Estimated by a model fitted to DFT

{"compound": "film of Co2AlSi2(0001) on InGaZnO4(11-20)", "method": "ML-r2SCAN+rVV10", "remark": "this method failed a lab check: work of separation", "work of separation [J/m²]": 1.74}
{"compound": "P41212 Ti5Si4(101) on C2/m NbAs2(20-1)", "method": "ML-r2SCAN+rVV10", "work of separation [J/m²]": 2.78}
{"compound": "Fm-3m Fe3Al(100) on I-42m Cu2HgGeS4(001)", "method": "ML-r2SCAN+rVV10", "remark": "this method failed a lab check: work of separation", "work of separation [J/m²]": 2.84}
{"compound": "film of NbP(101) on BaMgF4(010)", "method": "ML-r2SCAN+rVV10", "remark": "this method failed a lab check: work of separation", "work of separation [J/m²]": 0.55}
{"compound": "film of PdCu3(100) on LiTl(110)", "method": "ML-r2SCAN+rVV10", "work of separation [J/m²]": 2.33}
{"compound": "film of Sr2SnS4(010) on Cs2ZrCl6(110)", "method": "ML-r2SCAN+rVV10", "work of separation [J/m²]": 0.26}
{"compound": "film of bcc W(110) on Sc2C(10-10)", "method": "ML-r2SCAN+rVV10", "work of separation [J/m²]": 3}
{"compound": "film of SrNb4O6(001) on CuS2(100)", "method": "ML-r2SCAN+rVV10", "work of separation [J/m²]": 1.7}
{"compound": "film of Rh(100) on InTe(110)", "method": "ML-r2SCAN+rVV10", "work of separation [J/m²]": 2.56}
{"compound": "film of LaPt2(110) on Sr2Ta2O7(010)", "method": "ML-r2SCAN+rVV10", "remark": "this method failed a lab check: work of separation", "work of separation [J/m²]": 1.38}
{"compound": "F-43m InP(110) on F-43m BeSe(110)", "method": "ML-r2SCAN+rVV10", "work of separation [J/m²]": 0.29}
{"compound": "Cmcm CrB(010) on P-4m2 AlGaAs2(100) [zincblende (110)]", "method": "ML-r2SCAN+rVV10", "remark": "this method failed a lab check: work of separation", "work of separation [J/m²]": 2.86}
{"compound": "film of Fe3Al(100) on V(100)", "method": "ML-r2SCAN+rVV10", "work of separation [J/m²]": 6.09}
{"compound": "Pm-3m Ti3AlC(100) on Pnnm RuSb2(101)", "method": "ML-r2SCAN+rVV10", "remark": "this method failed a lab check: work of separation", "work of separation [J/m²]": 2.93}
{"compound": "film of RhSi(100) on CdAs2O6(10-10)", "method": "ML-r2SCAN+rVV10", "remark": "this method failed a lab check: work of separation", "work of separation [J/m²]": 2.78}
{"compound": "film of Sb2Te3(0001) on CaCN2(01-12)", "method": "ML-r2SCAN+rVV10", "work of separation [J/m²]": 0.31}
{"compound": "film of Nb3B4(001) on NaI(100)", "method": "ML-r2SCAN+rVV10", "remark": "this method failed a lab check: work of separation", "work of separation [J/m²]": 0.7}
{"compound": "film of Co2FeAl(100) on AlP(110)", "method": "ML-r2SCAN+rVV10", "remark": "this method failed a lab check: work of separation", "work of separation [J/m²]": 3.01}
{"compound": "film of B6P(10-11) on ZnTe(110)", "method": "ML-r2SCAN+rVV10", "work of separation [J/m²]": 1.4}
{"compound": "film of CdTe(110) on ZnSe(110)", "method": "ML-r2SCAN+rVV10", "work of separation [J/m²]": 0.19}
{"compound": "P63/mmc AuSn(0001) on Pm-3m AuZn(111)", "method": "ML-r2SCAN+rVV10", "work of separation [J/m²]": 2.27}
{"compound": "film of Mo(100) on tetragonal BaTiO3(100)", "method": "ML-r2SCAN+rVV10", "remark": "this method failed a lab check: work of separation", "work of separation [J/m²]": 2.69}
{"compound": "CuAu(101) on ScN(001)", "method": "ML-r2SCAN+rVV10", "remark": "this method failed its lab check", "work of separation [J/m²]": 1.28}
{"compound": "film of YGe3(010) on CdTe(110)", "method": "ML-r2SCAN+rVV10", "remark": "this method failed a lab check: work of separation", "work of separation [J/m²]": 1.28}